Surrogate-model predictions

## SiC (F-43m), interstitial Mo diffusion, 3C, charge +4
surrogate r2SCAN results
kinetic barrier to long-range diffusion: 3.06 eV

## α-quartz SiO2, C substituting for O adjacent to substitutional Sc on the Si site
ML-HSE06 results
pair binding energy for a Fermi level at the valence band's top: 5.68 eV

## HfO2 (Pca21), Se substituting for O next to Ni at an interstitial site
surrogate HSE06 results
neutral binding energy: 0.6 eV

## α-Al2O3, complex of lithium in place of one aluminum atom and yttrium at an aluminum site
ML-predicted HSE06 results
association energy for Li_Al(-1) + Y_Al(0) → Li_Al–Y_Al(-1): 0.53 eV

## wurtzite AlN, substitutional Mn on the Al site next to one Zn atom in place of a host Al atom
estimated HSE06 results
binding energy of the 0 complex: 0.71 eV

## bixbyite In2O3, interstitial beryllium beside molybdenum at an indium site
estimated HSE06 results
remark: shallow levels aren't counted
+3/+2 level relative to the VBM: 2.28 eV

## ZrO2 (P21/c), interstitial Hf, q = +3, monoclinic
estimated r2SCAN results
long-range migration barrier: 2.49 eV

## silicon, first-neighbour pair formed by substitutional O on the Si site and Pt at a site normally held by Si
ML-HSE06 results
binding energy of the neutral pair: 1.95 eV

## α-GaN, Li on Ga's site next to P on Ga's site
ML-HSE06 results
remark: shallow levels aren't counted
+1/0 ionization level above the VBM: 0.52 eV

## β-Ga2O3, interstitial Na atom and the Mo_Ga substitutional defect side by side
surrogate HSE06 results
binding energy (positive if they attract) (Mo_Ga(+3) + Na_i(+1) → Mo_Ga–Na_i(+4)): -1.04 eV